# ML estimates for real and hypothetical materials

ML-r2SCAN meta-GGA run on Ba2HIO6 (P21/c), at 300 K finished: lattice thermal conductivity κ_pure of isotopically pure material = 1.32 W/m·K